Estimates, from a fitted model

CsAlSe2O6 sample notes — ML-estimated maximum zone-centre phonon frequency should be 862 cm⁻¹.